Machine-learning estimates, not calculations

With estimated r2SCAN+rVV10, we obtain for an Im-3m Li (110)/Pnma Ca2SiO4 (100) junction (remark: this method failed a lab check: work of separation) a separation work of 1.1 J/m².
Calculations on Fd-3m LiZn(111) on Pm-3m LaZn(110) with estimated r2SCAN+rVV10 yield a separation work of 1.43 J/m².
Calculations on an I4_1/amd Sn (110)/Fm-3m Rh (100) junction with estimated r2SCAN+rVV10 yield a separation work of 3.77 J/m².
Calculations on a Pm-3m TlCl (100)/P6_3mc GaN (10-10) junction with estimated r2SCAN+rVV10 yield a separation work of 0.47 J/m².
Calculations on a Pm-3m HfRu (111)/I4_1md NbAs (101) junction with estimated r2SCAN+rVV10 yield a separation work of 3.64 J/m².
Calculations on a Fm-3m TiC (100)/P4/mbm Nb3B2 (110) junction with estimated r2SCAN+rVV10 yield a separation work of 3.81 J/m².
With estimated r2SCAN+rVV10, we obtain for Fm-3m NiSi2(111) on P63/mmc WSe2(0001) (remark: this method failed a lab check: work of separation) a separation work of 0.36 J/m².
Calculations on Pm-3m PaIr3(100) on R-3m PtCoO2(01-12) with estimated r2SCAN+rVV10 yield a separation work of 3.29 J/m².
With estimated r2SCAN+rVV10, we obtain for an I4/mmm NbGa3 (101)/I4/mcm Mo5Si3 (100) junction a separation work of 3.95 J/m².
Calculations on a Fm-3m Ni (110)/Pm-3n Nb3Te (111) junction with estimated r2SCAN+rVV10 yield a separation work of 4.17 J/m².
Calculations on a P-3c1 Mg4Nb2O9 (0001)/R-3m Sb2Te3 (0001) junction with estimated r2SCAN+rVV10 yield a separation work of 0.49 J/m².
With estimated r2SCAN+rVV10, we obtain for a P6_3/mmc WSe2 (0001)/F-43m ZnSe (110) junction a separation work of 0.26 J/m².
With estimated r2SCAN+rVV10, we obtain for a Cmcm TiSi2 (010)/Pm-3n Nb3Au (100) junction a separation work of 4.63 J/m².
Calculations on an I4_1/a CaMoO4 (001)/Fm-3m Xe (111) junction with estimated r2SCAN+rVV10 yield a separation work of 0.21 J/m².
Calculations on a P6_322 Ni3N (0001)/I4/mmm In (101) junction with estimated r2SCAN+rVV10 yield a separation work of 2.85 J/m².
Calculations on a Pm-3m PbTiO3 (100)/Pm-3m CsCl (110) junction with estimated r2SCAN+rVV10 yield a separation work of 0.61 J/m².
Calculations on R-3 MgTiO3(0001) on P-3m1 Ag2BaS2(0001) with estimated r2SCAN+rVV10 yield a separation work of 0.92 J/m².
Calculations on a Pm-3m TmAu (110)/P-1 HfZrO4 (101) [baddeleyite (-101)] junction with estimated r2SCAN+rVV10 (remark: this method failed a lab check: work of separation) yield a separation work of 2.16 J/m².
With estimated r2SCAN+rVV10, we obtain for CuZn (110) bonded to HfSiO4 (101) (remark: this method failed a lab check: a work of adhesion's change between two substrates) an ideal work of separation (W_sep) of 1.16 J/m².
With estimated r2SCAN+rVV10, we obtain for a P6_3/mmc Ru (0001)/P6_3/mmc Sr (0001) junction a separation work of 2.49 J/m².
With estimated r2SCAN+rVV10, we obtain for an Im-3m Fe (110)/I-42d AgInSe2 (103) junction (remark: this method failed a lab check: work of separation) a separation work of 2.11 J/m².
Calculations on P3112 V6C5(0001) on P42/mnm TaO2(100) with estimated r2SCAN+rVV10 yield a separation work of 3.72 J/m².
With estimated r2SCAN+rVV10, we obtain for an I4/mcm Zr2Ni (110)/I4_122 CdAs2 (100) junction (remark: this method failed a lab check: work of separation) a separation work of 3.36 J/m².
Calculations on a P4_12_12 SiO2 (001)/Pm-3m RbCaF3 (100) junction with estimated r2SCAN+rVV10 yield a separation work of 1.39 J/m².